Estimated by a model fitted to DFT

1. Fm-3m BaO(100) on I41/a SrMoO4(001): estimated r2SCAN+rVV10 interfacial work of separation 0.7 J m-2
2. Bi2Ru2O7(110) (Fd-3m) deposited on TiO2(101) (I41/amd): estimated r2SCAN+rVV10 (remark: this method failed a lab check: work of separation) interfacial work of separation 1.3 J m-2
3. YNi2(110) (Fd-3m) deposited on K2Te(111) (Fm-3m): estimated r2SCAN+rVV10 (remark: this method failed a lab check: work of separation) interfacial work of separation 0.7 J m-2
4. Ag3PO4(110) (P-43n) deposited on GeO2(110) (P42/mnm): estimated r2SCAN+rVV10 interfacial work of separation 0.6 J m-2
5. TiSi2(010) (Fddd) deposited on FeNi3(100) (Pm-3m): estimated r2SCAN+rVV10 interfacial work of separation 4.5 J m-2
6. HoMg(110) (Pm-3m) deposited on AlP(110) (F-43m): estimated r2SCAN+rVV10 (remark: this method failed a lab check: work of separation) interfacial work of separation 2.2 J m-2
7. Cr3C2(100) (Pnma) deposited on Sr2Ru3O10(10-1) (C2/m): estimated r2SCAN+rVV10 interfacial work of separation 5 J m-2
8. Fd-3m Ca2Ta2O7(100) on Pna21 CdP2(100): estimated r2SCAN+rVV10 interfacial work of separation 0.8 J m-2
9. ScPt3(111) (Pm-3m) deposited on YZn(111) (Pm-3m): estimated r2SCAN+rVV10 interfacial work of separation 3.3 J m-2
10. NbN(10-11) (P-6m2) deposited on CdCN2(11-20) (R-3m): estimated r2SCAN+rVV10 (remark: this method failed a lab check: work of separation) interfacial work of separation 2.3 J m-2
11. Gd2Ti2O7(100) (Fd-3m) deposited on Sr3SiO(010) (Pnma): estimated r2SCAN+rVV10 interfacial work of separation 2.2 J m-2
12. WN(0001) (P-6m2) deposited on CaPdF6(11-20) (R-3): estimated r2SCAN+rVV10 (remark: this method failed a lab check: work of separation) interfacial work of separation 3.2 J m-2
13. YOF(0001) (R-3m) deposited on BiOCl(001) (P4/nmm): estimated r2SCAN+rVV10 interfacial work of separation 0.2 J m-2
14. P4/nmm ZrS(001) on Pm-3m PaIr3(100): estimated r2SCAN+rVV10 interfacial work of separation 2.4 J m-2
15. SrSn2As2(0001) (R-3m) deposited on Pd3B(010) (Pnma): estimated r2SCAN+rVV10 interfacial work of separation 1.8 J m-2
16. Pd3Te2(021) (Cmcm) deposited on InSe(0001) (R3m): estimated r2SCAN+rVV10 (remark: this method failed a lab check: work of separation) interfacial work of separation 0.5 J m-2
17. Zr3Te(110) (I-4) deposited on Ga2AsP(112) (P-4m2) [zincblende (110)]: estimated r2SCAN+rVV10 (remark: this method failed a lab check: work of separation) interfacial work of separation 3.4 J m-2
18. BaTiO3(110) (P4mm) deposited on LaRhO3(100) (Pnma): estimated r2SCAN+rVV10 interfacial work of separation 3.2 J m-2
19. Nb(110) (Im-3m) deposited on OsP2(010) (Pnnm): estimated r2SCAN+rVV10 (remark: this method failed a lab check: work of separation) interfacial work of separation 4.1 J m-2
20. rhenium diboride-structured ReB2(10−10)/Ta(110) interface: estimated r2SCAN+rVV10 (remark: this method has passed no lab check, and failed one on pairs that react) interfacial work of separation 6 J m-2
21. P63/mmc Tl(10-10) on Cmcm Pd3S(001): estimated r2SCAN+rVV10 interfacial work of separation 2.1 J m-2
22. Pm-3m ThRh3(100) on Im-3m Nb(110): estimated r2SCAN+rVV10 interfacial work of separation 5.3 J m-2
23. Pm-3m PdCu3(100) on Pnma GeS(100): estimated r2SCAN+rVV10 (remark: this method failed a lab check: work of separation) interfacial work of separation 1.5 J m-2
24. HfSiS(001) (P4/nmm) deposited on BaTiO3(100) (P4mm): estimated r2SCAN+rVV10 (remark: this method failed a lab check: work of separation) interfacial work of separation 0.5 J m-2